Machine-learning estimates, not calculations

Formula	Symmetry	Case	Theory	Remark	(3+/2+) thermodynamic transition level above the valence band edge [eV]
monoclinic InGaZnO4	P2/m, No. 10	yttrium–tungsten defect pair (Y_In–W_In), an ordered alloy	ML-HSE06 hybrid DFT	shallow levels aren't counted	2.07